Calculated results with some random noise added

wurtzite AlN (P63mc), Hf_Al substitutional defect immediately neighbouring a vacancy left by a missing Al atom; approximate HSE06; thermodynamic +2/+1 level above the valence band 0.55 eV
monoclinic HfO2, Y_Hf substitutional defect with Y occupying one Hf site as its nearest neighbour; approximate HSE06; ε(-1/-2) above the valence band maximum 0.69 eV
4H-SiC (P63mc), vacant C site and the Si_C substitutional defect side by side; approximate HSE06 (remark: Si_C–v_C can rearrange into a lower defect); binding energy for Si_C(0) + v_C(+1) → Si_C–v_C(+1) 1.27 eV